Surrogate-model predictions (not calculations)

Task: estimate the ML-r2SCAN result for the Ta-Co-Ir-Cu compound TaCoIrCu (F-43m).
Answer: T_ord (mean field) 315 K

Q: What does ML-r2SCAN give for the Sc-Mg-Rh compound Sc₄MgRh₃ (P4/mmm)?
A: The 400–700 nm absorption cross section per volume of a sphere in water in the small-particle limit is 19.7 μm²/μm³.

Q: What does ML-r2SCAN+rVV10 give for ScNiBi(110) [F-43m] with a BiF₃(101) [Pnma] overlayer?
A: The interfacial dipole is 0.45 eV.

Task: estimate the ML-r2SCAN result for K₃O₃PaS (P2₁/m).
Answer: vt 2.21 km/s